Machine-learning estimates, not calculations

With ML-r²SCAN+rVV10, we obtain for a Pd(001) coating on Al-terminated Ti3AlC2(0001) (remark: this method has passed no lab check, and failed one on pairs that react) an interfacial work of separation of 5.1 J/m2.
With ML-r²SCAN+rVV10, we obtain for CuAu3(110) on top of PtIn2(111) an interfacial work of separation of 2.2 J/m2.
Calculations on ZnCr2O4(100) on top of BaSnO3(110) with ML-r²SCAN+rVV10 yield an interfacial work of separation of 2.1 J/m2.
Calculations on HgIn(01-12) on top of Pt2Si(101) with ML-r²SCAN+rVV10 yield an interfacial work of separation of 2 J/m2.
With ML-r²SCAN+rVV10, we obtain for CaMg2Sb2(0001) on top of TlInS2(0001) an interfacial work of separation of 0.3 J/m2.
Calculations on Mo3Si(100) on top of RbBr(100) with ML-r²SCAN+rVV10 (remark: this method failed a lab check: work of separation) yield an interfacial work of separation of 0.8 J/m2.
With ML-r²SCAN+rVV10, we obtain for MoGe2(101) on top of ZrS(001) an interfacial work of separation of 1.4 J/m2.
Calculations on Fe2B(001) on top of Sc3InN(100) with ML-r²SCAN+rVV10 yield an interfacial work of separation of 3.2 J/m2.
With ML-r²SCAN+rVV10, we obtain for a Zn(0001) coating on RuO2(110) (remark: this method has passed no lab check, and failed one on pairs that react) an interfacial work of separation of 1.6 J/m2.
With ML-r²SCAN+rVV10, we obtain for I41md NbP(001) on Fm-3m PbSe(100) (remark: this method failed a lab check: work of separation) an interfacial work of separation of 2.3 J/m2.
With ML-r²SCAN+rVV10, we obtain for Ta2N(0001) on top of Cu3Au(111) an interfacial work of separation of 4.2 J/m2.
With ML-r²SCAN+rVV10, we obtain for AuSn(0001) on top of hexagonal La(0001) an interfacial work of separation of 3.3 J/m2.
With ML-r²SCAN+rVV10, we obtain for YbSi2(10-11) on top of LaZn(100) an interfacial work of separation of 2 J/m2.
Calculations on TaN(11-20) (P-62m) on top of YCo5(11-21) with ML-r²SCAN+rVV10 yield an interfacial work of separation of 3.1 J/m2.
With ML-r²SCAN+rVV10, we obtain for Yb(111) on top of GdNbO4(22-1) (remark: this method failed a lab check: work of separation) an interfacial work of separation of 1.6 J/m2.
With ML-r²SCAN+rVV10, we obtain for Pt(111) on top of ZnO2H2(001) (remark: this method failed a lab check: work of separation) an interfacial work of separation of 1.4 J/m2.
With ML-r²SCAN+rVV10, we obtain for P6/mmm LaGa2(10-11) on P63/mmc Mg(0001) an interfacial work of separation of 1.5 J/m2.
With ML-r²SCAN+rVV10, we obtain for P-1 HfZrO4(001) [baddeleyite (001)] on Fm-3m SrO(100) an interfacial work of separation of 1.6 J/m2.
Calculations on monoclinic HfO2(111) on top of InNbO4(010) with ML-r²SCAN+rVV10 yield an interfacial work of separation of 1.4 J/m2.
With ML-r²SCAN+rVV10, we obtain for Pm-3n V3Ge(110) on P63/mmc Zr2InN(10-10) an interfacial work of separation of 2.9 J/m2.
Calculations on La2Zr2O7(110) on top of PbTi3O7(100) with ML-r²SCAN+rVV10 yield an interfacial work of separation of 1.4 J/m2.
With ML-r²SCAN+rVV10, we obtain for Nb5Se4(100) on top of CuInSe2(110) (remark: this method failed a lab check: work of separation) an interfacial work of separation of 0.4 J/m2.
Calculations on NbTe2(20-1) on top of Pd(100) with ML-r²SCAN+rVV10 yield an interfacial work of separation of 1.9 J/m2.
Calculations on tetragonal MoO2(100) on top of HfSi(001) with ML-r²SCAN+rVV10 yield an interfacial work of separation of 1.8 J/m2.